Machine-learning estimates for known or invented materials (not first-principles results)

We ran ML-HSE06 on Sr3In8Sn2Se17 (space group Pm) and found that its estimated band gap is 1.47 eV. When Eu2ZnVO2Se2 (space group P3m1) is calculated with ML-HSE06, the estimated band gap is 1.20 eV. When BaAg2Te2 (space group P-1) is calculated with ML-HSE06, the estimated band gap is 1.69 eV. When Ba8Y4O3 (space group I4/mmm) is calculated with ML-HSE06, the estimated band gap is 0.00 eV. We ran ML-DD-r2SCANH with spin-orbit coupling on KYSiSe4 (space group P21) and found that its estimated band gap is 3.74 eV. We ran ML-HSE06 on RuCaPt2 (space group R-3m) and found that its estimated band gap is 0.00 eV. We ran ML-HSE06 on FeSn(PO4)2 (space group P21/m) and found that its estimated band gap is 2.07 eV. We ran ML-HSE06 on Na9Fe4VMo5O28 (space group R3m) and found that its estimated band gap is 3.67 eV. We ran ML-HSE06 on Ba8Bi4Sc3GaO24 (space group Pm-3m) and found that its estimated band gap is 2.45 eV. When C8H18N4O5 (space group C2) is calculated with ML-HSE06, the estimated band gap is 6.27 eV. We ran ML-G0W0 with spin-orbit coupling on Cd3Ga2Ge3O12 (space group Ia-3d) and found that its estimated band gap is 4.31 eV. When ScGdAl2O8 (space group I-4m2) is calculated with ML-HSE06, the estimated band gap is 5.10 eV. We ran ML-HSE06 on TlNpNbO6 (space group C2) and found that its estimated band gap is 3.17 eV. We ran ML-HSE06 on AsOBr (space group C2) and found that its estimated band gap is 3.60 eV. When sodium tetraamidogallate (NaGa(NH2)4) (space group P21) is calculated with ML-HSE06, the estimated band gap is 4.52 eV. When ZnGa2TiN4 (space group Pmn21) is calculated with ML-DD-r2SCANH with spin-orbit coupling, the estimated band gap is 4.18 eV. When Pb8Zr7MoO24 (space group Pm-3m) is calculated with an ML model of an optimally tuned hybrid with spin-orbit coupling, the estimated band gap is 1.50 eV. We ran ML-HSE06 on Ni3VO5 (space group Pca21) and found that its estimated band gap is 2.46 eV. When La8TaSb7O32 (space group P-1) is calculated with ML-G0W0 with spin-orbit coupling, the estimated band gap is 5.05 eV. We ran ML-DD-r2SCANH with spin-orbit coupling on Sr8Ga4HfTiTe2O24 (space group R-3m) and found that its estimated band gap is 4.76 eV. We ran ML-HSEsol on Sr4MgO5 (space group R-3m) and found that its estimated band gap is 4.86 eV. When CdTi4S8 (space group C2/m) is calculated with ML-HSE06, the estimated band gap is 0.00 eV. When Pd2Pt2Cu (space group Immm) is calculated with ML-HSE06, the estimated band gap is 0.00 eV. We ran ML-HSE06 on TlAuO3 (space group Pna21) and found that its estimated band gap is 1.62 eV.